# Predictions of a model fitted to DFT

ML-r²SCAN+rVV10 predicts that Ba₃SbTe (space group #11) has an estimated energy gap of 0.00 eV.
ML-r²SCAN predicts that a-SiO₂/a-HfO₂ (oxide layer: 50% Rb + 50% Tb) (remark: a learned potential made the glass; this method failed a lab check; the HfO2 is largely crystalline) has a shift in threshold voltage of -1.210 V.
ML-HSE06 gives PbZn3S4 (space group I-42m) an electronic part of the relative permittivity (ε_el) of 6.27.
ML-r²SCAN with HSE06 band edges gives a gallium-on-indium substitution (Ga_In) in calcium indate (CaIn₂O₄) (space group #227) (in the growth environment that most promotes this defect) (remark: further charges may be stable) an energy of defect formation with the Fermi level at the gap centre of 0.51 eV.
ML-r²SCAN+rVV10 gives amorphous B67Zn28Ag5 oxide (remark: a learned potential made the glass) a material density of 3.24 g cm⁻³.
ML-r²SCAN gives the dilute limit of Sn doping in aluminum (Al) a dissolution energy from the elemental solute of 1.14 eV.
ML-r²SCAN gives melt-quenched amorphous Sn₁₇Pb₁₆.₆Ba₇.₉O₅₈.₅ (remark: a learned potential made the glass) a static relative permittivity ε_r of 15.5.
ML-HSE06 + spin-orbit coupling gives the GaSb/In₀.₆₈₇₅Ga₀.₃₁₂₅As₀.₄₃₇₅Sb₀.₅₆₂₅ interface, pseudomorphic on GaSb(110) (remark: this method failed a lab check) a valence-band offset (GaSb minus In₀.₆₈₇₅Ga₀.₃₁₂₅As₀.₄₃₇₅Sb₀.₅₆₂₅) of 0.12 eV.